# Approximate values from a learned model for real and hypothetical materials (not simulated directly)

ML-r²SCAN+U and HSE06 run on NiIrF6 (P-31c) finished: total (electronic + ionic) dielectric constant = 5.05
ML-r2SCAN meta-GGA run on Sc7Ni6Sn3Pd2 (Cmce, orthorhombic) finished: bulk modulus K = 115 GPa
ML-r²SCAN+rVV10 run on Zr9SiGe2(210) surface (Pm-3n, cubic) finished: surface energy per unit area = 1.92 J m⁻²
ML-r²SCAN+rVV10 and HSE06 run on C17H18O4 (Cc) finished: total (electronic + ionic) dielectric constant = 3.66
ML-r2SCAN meta-GGA run on AlCoB (Pnma, orthorhombic) finished: bulk modulus K = 203 GPa
ML-r2SCAN meta-GGA run on non-crystalline Si0.63Y0.37O0.965N0.567 (remark: a learned potential made the glass) finished: energy of formation = -2.51 eV atom⁻¹
ML-r²SCAN+rVV10 run on non-crystalline 37P2O5·63TiO2 (remark: a learned potential made the glass) finished: Young's modulus = 69 GPa
ML-r²SCAN+rVV10 run on Au2Pd3 (Cmcm), (010) surface finished: electron work function = 5.42 eV
ML-r²SCAN+rVV10 run on B-ended TiB2(0001) (aluminium diboride type)–Pt(111) interface (remark: this method failed a lab check) finished: interfacial work of separation = 4.39 J m⁻²
ML-HSE06 on a learned potential's paths run on lanthanum orthotantalate (P2_1/c, monoclinic), O vacancy (V_O) diffusion, ion charge: -2, path: the easiest finished: diffusion barrier = 0.47 eV
ML-r²SCAN+rVV10 run on Ba6Sb2GeAs (I4/mmm, tetragonal) finished: estimated energy band gap = 0.00 eV
ML-r²SCAN+rVV10 with HSE06 band edges run on InSbS3 (Pnma, orthorhombic), Mg atom occupying an In lattice site, in the growth regime where the defect forms most readily (remark: further charges may be stable) finished: formation energy for E_F in the middle of the band gap = 0.39 eV
ML-r2SCAN meta-GGA run on GaCo25Si12Hg2 (P4/nmm, tetragonal) finished: bulk modulus K = 139 GPa
ML-r2SCAN meta-GGA run on FeV6Pt (C2/m, monoclinic) finished: unscreened plasma frequency = 3.33 eV
ML-r2SCAN meta-GGA run on InGaP2(110)–ScNi interface finished: interfacial energy σ = -1.11 J m⁻²
ML-r2SCAN meta-GGA run on non-crystalline Ge25Te54Se21 (remark: a learned potential made the glass) finished: static dielectric constant ε_0 = 19.3
ML-r²SCAN with HSE06 band edges run on CdTe(001)–PtCoO2 interface (remark: this method failed a lab check) finished: Schottky barrier Φ_n = 0.66 eV
ML-HSEsol run on Ba3MgSiP4 (C2, monoclinic) finished: E_f = -1.04 eV atom⁻¹
an ML model of a dielectric-dependent hybrid + spin-orbit coupling run on Ba0.5Pb0.5Hf0.75Ti0.25O3/SrHfxTi1−xO3 (x = 0.5) on BaGeO3(001) (remark: this method failed a lab check) finished: E_c(SrHf0.5Ti0.5O3) - E_c(Ba0.5Pb0.5Hf0.75Ti0.25O3) = 0.24 eV
ML-r²SCAN+rVV10 with HSE06 band edges run on Ba2ZrS4(001) (I4/mmm)/BiOI(001) (P4/nmm) interface finished: E_v(Ba2ZrS4) - E_v(BiOI) = 1.74 eV
ML-r2SCAN meta-GGA run on Ni3Pd7(510) surface (C2/m, monoclinic) finished: hydrogen adsorption energy calculated with the r²SCAN functional = -0.54 eV
ML-r²SCAN+rVV10 with HSE06 band edges run on In3AlAs4 (P-43m, cubic), In self-interstitial, in the growth regime where the defect forms most readily (remark: further charges may be stable) finished: formation energy for E_F in the middle of the band gap = 2.35 eV
ML-r²SCAN+rVV10 run on YGa2(10-11) (P6/mmm)/MnS(100) (Fm-3m) interface (remark: this method failed a lab check) finished: interfacial work of separation = 0.98 J m⁻²
ML-r²SCAN with HSE06's shift run on non-crystalline 96SiO2·4TiO2 (remark: a learned potential made the glass; this method failed a lab check) finished: estimated Tauc gap = 5.56 eV